# ML estimates for materials that may not exist

[ML-DFT (r2SCAN)] MgMn3V12Si (No. 10): resistivity × MFP along the best axis = 13.9 ×10⁻¹⁶ Ω m²
[ML-DFT (r2SCAN)] Ca6Zn2Si (No. 71): resistivity × MFP along the best axis = 26.8 ×10⁻¹⁶ Ω m²
[ML-DFT (r2SCAN)] LiBaGe2 (Pnma): resistivity × MFP along the best axis = 21.1 ×10⁻¹⁶ Ω m²
[ML-DFT (r2SCAN)] Y14AgAs4S8 (No. 164): resistivity × MFP along the best axis = 25.5 ×10⁻¹⁶ Ω m²